# Surrogate-model predictions for real and hypothetical materials

| compound | theory | remark | result |
|---|---|---|---|
| Sr$_2$B$_2$O$_5$(001) grown on BaMg$_2$P$_2$(0001) | ML-r2SCAN+rVV10 with HSE06 band edges | - | valence band discontinuity ΔE$_v$ (positive if higher in Sr$_2$B$_2$O$_5$) -3.37 eV |
| CaCl$_2$(110) grown on DyNiSb(110) | ML-r2SCAN+rVV10 with HSE06 band edges | 4f levels left out | valence band discontinuity ΔE$_v$ (positive if higher in CaCl$_2$) -4.69 eV |
| NdNbO$_4$(010) grown on BaAl$_2$O$_4$(0001) | ML-r2SCAN+rVV10 with HSE06 band edges | 4f levels left out | valence band discontinuity ΔE$_v$ (positive if higher in NdNbO$_4$) -0.30 eV |
| Mg$_2$GeO$_4$(110) grown on B$_6$P(10$\bar{1}$1) | ML-r2SCAN+rVV10 with HSE06 band edges | - | valence band discontinuity ΔE$_v$ (positive if higher in Mg$_2$GeO$_4$) -2.17 eV |